## B$_2$ThPt$_3$ [P6/mmm], neutral missing platinum atom (v$_{\mathrm{Pt}}$), in the platinum-rich limit
ML-DFT (r2SCAN) results
defect formation energy: 1.62 eV

## non-crystalline 35.8Nb$_2$O$_5$-31.3SiO$_2$-13.4Ta$_2$O$_5$-19.4GeO$_2$ (mol%)
ML-r2SCAN+rVV10 results
remark: a learned potential made the glass
density: 4.28 g/cm³

## NaAgTlF3 [P21/m]
ML-r2SCAN+rVV10 results
hole mass: 3.4 m_e

## Pt$_3$Al$_2$ [P6$_3$/mmc], neutral missing platinum atom (v$_{\mathrm{Pt}}$), in the platinum-rich limit
ML-DFT (r2SCAN) results
defect formation energy: 1.56 eV

## Gd$_2$NH$_3$(001) surface [I$\bar{4}$2d], from the bulk band edges
ML-hybrid DFT (HSE06) results
ionization energy: 4.79 eV

## CsRbCa$_2$Br$_6$ [P$\bar{1}$]
ML-r2SCAN+rVV10 results
shear modulus: 7.3 GPa

## Zn(SbH$_3$)CO$_3$ [Pna2$_1$]
ML-hybrid DFT (HSE06) results
predicted band gap: 5.01 eV

## Na3OCl [Pm-3m]
ML-hybrid DFT (HSE06) results
predicted band gap: 3.54 eV